Estimates, from a fitted model

# ML-estimated highest phonon frequency [meV]; ML-estimated energy of formation [eV atom⁻¹]; ML-estimated total thermal conductivity [W/(m K)]; ML-estimated mean atomic volume [Å³]; ML-estimated compression modulus [GPa]
NdAl3(BSe3)4 = 100 -0.79 1.3 22.8 36.7
SnS4Hg2 = 45 -0.36 0.77 24.1 38.3
K2Rb2TeO4 = 79 -1.67 0.9 22.5 24.6
Ge7O = 61 -0.25 5.2 20.6 65
CsRh(GeO3)2 = 110 -1.74 2.7 14.62 84
Li2CdNiO3 = 86 -1.66 3.4 10.51 104
Au0.4Pd0.6 = 24 -0.07 79 15.57 183
CsCo2Ag = 36 0.20 11 26.7 30.1
monoclinic KBr0.3Cl0.7O3 (P2_1/m) = 130 -0.85 0.9 17.14 19.0
CrH12F(B2Cl)2 = 340 -0.40 2.1 11.06 12.6
Tl3VO8 = 100 -1.26 1.9 13.26 114
BaZrSe3 (Pnma) = 32 -1.90 0.9 27.6 61
NaSZrN = 64 -1.65 5.3 16.33 86
SrIr0.1Pt0.9O3 = 82 -1.77 3.5 12.46 152
Na3PO4 = 140 -2.51 2.5 12.43 55
KSrBr3 = 22 -2.31 0.9 35.3 18.3